{"compound": "monoclinic ordered Rb0.5K0.5F", "space_group": "C2/c", "method": "ML-r2SCAN", "transverse wave speed cT [km/s]": 2.15}